- amorphous silicon aluminum oxynitride (Si0.73Al0.27O1.403N0.308): ML-HSE (remark: a learned potential made the glass) predicted bandgap energy with band tails included 5.0 eV
- amorphous Te0.39Sb0.26As0.25Se0.1: ML-r2SCAN+D3 (remark: a learned potential made the glass) formation energy E_f 0.0 eV atom⁻¹
- BaCa3O4 (space group P-43m), interstitial Ca: ML-HSE (remark: further charges may be stable) (1+/0) donor level above the valence band 4.3 eV
- Cs8Al6Co2Si3PtO24 (space group C2/m): ML-HSE predicted band-gap energy 3.5 eV
- amorphous Si0.51Al0.33Y0.16O1.75: an ML model of a learned potential dens. 2.9 g/cm3
- amorphous germanium aluminum oxynitride (Ge0.63Al0.37O1.064N0.501): ML-r²SCAN (remark: a learned potential made the glass) formation energy E_f -1.9 eV atom⁻¹
- Ru (0001)/Ca-terminated CaTiO3 (010) interface: ML-r2SCAN+rVV10 (remark: this method failed a lab check) interfacial cleavage energy 1.1 J/m2
- NaNdTe2 (space group R-3m): ML-r2SCAN+rVV10 directionally averaged lattice thermal conductivity κ_l at 300 K for a monoisotopic composition (Peierls–Boltzmann equation, r2SCAN) 2.4 W/(m·K)